A fitted model's guesses for materials that may not exist

[ML-r²SCAN+rVV10] half-Heusler lithium zinc phosphide: ΔHf = -0.66 eV atom⁻¹